Predictions of a model fitted to DFT for materials that may not exist (not simulated directly):

[ML-r2SCAN+rVV10 with HSE06 band edges] Pnma BaSi₂O₅(100)/F4̄3m BN(100) heterojunction: valence band step from the substrate to the film = -3.36 eV
[ML-r2SCAN+rVV10 with HSE06 band edges] Cc Cu₂GeSe₃(010)/I4̄ ZnGa₂Se₄(001) heterojunction: valence band step from the substrate to the film = 0.89 eV